Neural-network predictions for real and hypothetical materials:

With ML-r2SCAN+rVV10 with HSE06 band edges, we obtain for Pbam lead zirconate (011)/Cmce LaOS(110) a valence offset (film less substrate) of -1.9 eV.
Calculations on I4/mcm barium ditelluride (112)/P6_3/mmc molybdenum diselenide (0001) with ML-r2SCAN+rVV10 with HSE06 band edges yield a valence offset (film less substrate) of 1.0 eV.
With ML-r2SCAN+rVV10 with HSE06 band edges, we obtain for F-43m copper(I) iodide (100)/I4_1/amd scandium vanadate (100) a valence offset (film less substrate) of 3.4 eV.
With ML-r2SCAN+rVV10 with HSE06 band edges, we obtain for P6_322 CaTa4O11(11-20)/F-43m gallium arsenide (100) a valence offset (film less substrate) of -3.6 eV.